Estimates for ideal, clean interfaces

formula & method & remark & work of separation [J m-2] \\
\hline
AlP(110) with a Ca$_{2}$GeO$_{4}$(100) overlayer & ML-predicted r²SCAN+rVV10 & - & 1.5 \\
MgCl$_{2}$(0001) with a Ti$_{5}$Se$_{4}$(100) overlayer & ML-predicted r²SCAN+rVV10 & this method failed a lab check: work of separation & 0.1 \\
ZrN(100) with a TmTl(100) overlayer & ML-predicted r²SCAN+rVV10 & - & 2.2 \\
Zr(0001) with an Ir$_{2}$Si(100) overlayer & ML-predicted r²SCAN+rVV10 & - & 5.8 \\